Ti$_3$Na$_2$O$_7$ (P2$_1$/m) was studied in ML-r2SCAN + SOC, where its CB spin-splitting coefficient α equals 0.0000 eV Å.
B$_7$H$_7$Cl$_2$N (P2$_1$/c) was studied in ML-r2SCAN + SOC, where its CB spin-splitting coefficient α equals 0.0000 eV Å.
Within ML-r2SCAN + SOC, ReCO$_4$N$_3$H$_6$ (P-1) is found to have a CB spin-splitting coefficient α of 0.0000 eV Å.
CuGeIrS$_4$ (Imma) was studied in ML-r2SCAN + SOC, where its CB spin-splitting coefficient α equals 0.0000 eV Å.
Within ML-r2SCAN + SOC, C$_9$H$_8$N$_2$O$_7$ (Fdd2) is found to have a CB spin-splitting coefficient α of 0.0172 eV Å.
Within ML-r2SCAN + SOC, PbSBr (C2/m) is found to have a CB spin-splitting coefficient α of 0.0000 eV Å.
AgLiFrCl$_3$ (Cmcm) was studied in ML-r2SCAN + SOC, where its CB spin-splitting coefficient α equals 0.0000 eV Å.
Within ML-r2SCAN + SOC, Cr$_2$PdK$_2$O$_8$ (P-1) is found to have a CB spin-splitting coefficient α of 0.0000 eV Å.
Within ML-r2SCAN + SOC, SrBO$_3$H (Pca2$_1$) is found to have a CB spin-splitting coefficient α of 0.0547 eV Å.
HgRuBr6 (C2/m) was studied in ML-r2SCAN + SOC, where its CB spin-splitting coefficient α equals 0.0000 eV Å.
Within ML-r2SCAN + SOC, Dy$_2$CCl$_2$ (R-3m) is found to have a CB spin-splitting coefficient α of 0.0000 eV Å.
ZnIBr (Cmmm) was studied in ML-r2SCAN + SOC, where its CB spin-splitting coefficient α equals 0.0000 eV Å.
NaK$_2$Br$_3$ (P-3m1) was studied in ML-r2SCAN + SOC, where its CB spin-splitting coefficient α equals 0.0000 eV Å.
In2BrClF4 (R3m) was studied in ML-r2SCAN + SOC, where its CB spin-splitting coefficient α equals 0.0925 eV Å.
Ag$_4$LuY$_3$K$_8$Br$_{18}$Cl$_6$ (Pbcm) was studied in ML-r2SCAN + SOC, where its CB spin-splitting coefficient α equals 0.0000 eV Å.
Sn$_3$SrTe$_4$ (Pm) was studied in ML-r2SCAN + SOC, where its CB spin-splitting coefficient α equals 1.0811 eV Å.
Within ML-r2SCAN + SOC, BaRb$_6$Cl$_8$ (Fm-3m) is found to have a CB spin-splitting coefficient α of 0.0000 eV Å.
Within ML-r2SCAN + SOC, Li$_3$LuB$_2$O$_6$ (P2$_1$/c) is found to have a CB spin-splitting coefficient α of 0.0000 eV Å.
Within ML-r2SCAN + SOC, SrCa5Se6 (C2/m) is found to have a CB spin-splitting coefficient α of 0.0000 eV Å.
HgFr$_2$Se$_2$ (C2/m) was studied in ML-r2SCAN + SOC, where its CB spin-splitting coefficient α equals 0.0000 eV Å.
CaBa$_3$Sb$_2$O$_9$ (P-3m1) was studied in ML-r2SCAN + SOC, where its CB spin-splitting coefficient α equals 0.0000 eV Å.
Within ML-r2SCAN + SOC, Au$_7$Mg$_7$Er$_2$Y$_7$S$_{24}$ (P2$_1$/m) is found to have a CB spin-splitting coefficient α of 0.0000 eV Å.
Zn$_2$SeO$_3$Br$_2$ (P2$_1$/c) was studied in ML-r2SCAN + SOC, where its CB spin-splitting coefficient α equals 0.0000 eV Å.
Ba$_2$TeO$_5$ (Pnma) was studied in ML-r2SCAN + SOC, where its CB spin-splitting coefficient α equals 0.0000 eV Å.